crystal  method  remark  ideal work of separation [J m⁻²]
orthorhombic SiSe2(110)/rock-salt MgO(100)  ML-r2SCAN+rVV10  this method failed a lab check  0.24
ε-Cu15Si4(100)/orthorhombic BaTiO3(010), lattice match 2  ML-r2SCAN+rVV10  this method failed a lab check  1.15
tetragonal CuGaSe2(110)/ScMgAs(110) [F-43m]  ML-r2SCAN+rVV10  this method failed a lab check  1.36
I4/mmm Rb2HgO2(101) on P3221 SiO2(01-11)  ML-r2SCAN+rVV10  this method failed a lab check  0.73
orthorhombic CrB(010)/tetragonal InGaAs2(001) [zincblende (100)]  ML-r2SCAN+rVV10  this method failed a lab check  2.60
cubic LiCl(100)/hexagonal MoS2(0001)  ML-r2SCAN+rVV10  this method failed a lab check  0.26
hexagonal Mg(0001)/orthorhombic TaNi3(010)  ML-r2SCAN+rVV10  this method failed a lab check  3.31
tetragonal NbAs(101)/tetragonal ZrO2(100), lattice match 2  ML-r2SCAN+rVV10  this method failed a lab check  1.48
orthorhombic BaSiO3(001)/rhombohedral GeTe(11-20)  ML-r2SCAN+rVV10  this method failed a lab check  0.47
monoclinic SrSiO3(10-1)/rhombohedral Ba3Nb2O8(0001)  ML-r2SCAN+rVV10  this method failed a lab check  0.76
monoclinic HfZrO4(001) [ferroelectric hafnia (100)]/tetragonal V8N(110), lattice match 2  ML-r2SCAN+rVV10  this method failed a lab check  3.22
α-W(110)/trigonal SnSe2(0001)  ML-r2SCAN+rVV10  this method failed a lab check  2.85